ML estimates for materials that may not exist (not first-principles results).

Crystal & Space group & Theory & Electron-phonon resistivity at 300 K [uOhm cm] \\
\hline
SrAg2Si2 & P3m1 & ML-r²SCAN & 15 \\
SnPt$_{2}$Ti$_{7}$ & I4/mmm, #139 & ML-r²SCAN & 46 \\
AuSi$_{5}$ & I4/mcm, #140 & ML-r²SCAN & 44 \\
Ag$_{2}$HgGeTe$_{4}$ & Pm, #6 & ML-r²SCAN & 106 \\
TaMg$_{4}$ & I4/m, #87 & ML-r²SCAN & 22 \\
Mn2Zn6CoPd24 & Im-3m & ML-r²SCAN & 16 \\
Na3LaV4O12 & Im-3 & ML-r²SCAN & 47 \\
W$_{3}$Tc & Cmmm, #65 & ML-r²SCAN & 8 \\
CaCu$_{5}$ & P6/mmm, #191 & ML-PBEsol & 5 \\
CoGa$_{3}$ & Pm-3m, #221 & ML-r²SCAN & 29 \\
NaLa10AlGe4 & P-6m2 & ML-r²SCAN & 240 \\
Zr$_{3}$Zn & Pm-3m, #221 & ML-r²SCAN & 45 \\
Sr$_{3}$Ta$_{2}$Al$_{10}$Ga$_{3}$Cu$_{3}$ & P6$_{3}$/mmc, #194 & ML-PBEsol with spin–orbit coupling & 42 \\
Rh$_{2}$SnSb & P2$_{1}$/m, #11 & ML-PBEsol & 19 \\
BiSnTe$_{2}$ & R-3m, #166 & ML-r²SCAN & 40 \\
TiMn3As4 & P63/mmc & ML-PBEsol with spin–orbit coupling & 64 \\